1. Cs$_{2}$KVOF$_{5}$ [#2]: ML-r2SCAN+U and HSE06 static relative permittivity 7
2. BaGaF$_{5}$ [#1]: ML-r2SCAN and r2SCAN+rVV10 static relative permittivity 9